Estimated by a model fitted to DFT

According to estimated r²SCAN+rVV10, CaO (100) with a SrGd2O4 (001) overlayer has a work of separation of 1.04 J/m². According to estimated r²SCAN+rVV10, P-3m1 Ta2C(01-11) on P63/mmc Lu(10-11) has a work of separation of 3.43 J/m².